Estimated by a model fitted to DFT

Sb replacing a Ge atom beside C at a Ge site in rutile GeO2 was studied in ML-predicted HSE06, where its binding energy with pair and constituents neutral equals 0.49 eV.
Within surrogate HSE06, a complex of a beryllium atom occupying a hafnium site and fluorine replacing an oxygen atom in zircon-type HfSiO4 is found to have a binding energy (positive if they attract) (between neutral defects) of 6.26 eV.